Rough figures, taken from calculations and perturbed at random

Calculations on a pair made of an aluminum atom occupying a silicon lattice site and a carbon atom occupying an oxygen lattice site in α-quartz silicon(IV) oxide with approximate HSE06 (remark: Al_Si–C_O(+3) may not be converged) yield a (3+/+) defect level above the top of the valence band of 1.94 eV.

With approximate HSE06, we obtain for F on O's site next to Ga on Al's site in θ-Al2O3 (space group C2/m) a (+/-) defect level above the top of the valence band of 5.36 eV.

Calculations on a pair made of an arsenic atom occupying a silicon lattice site and a chlorine atom occupying a carbon lattice site in 4H-carborundum with approximate HSE06 yield a (2+/+) defect level above the top of the valence band of 2 eV.

With approximate HSE06, we obtain for a pair made of a carbon atom occupying an oxygen lattice site and a sulfur atom occupying an oxygen lattice site in m-hafnium(IV) oxide (remark: C_O–S_O(+4) may not be converged; a level of C_O–S_O may be missing) a (4+/2+) defect level above the top of the valence band of 2.64 eV.

With approximate HSE06, we obtain for a pair made of a fluorine atom occupying a nitrogen lattice site and a sulfur atom occupying a nitrogen lattice site in alpha-gallium mononitride a binding energy of the complex for (F_N–S_N)• from F_N× + S_N• (isolated defects minus complex) of 0.52 eV.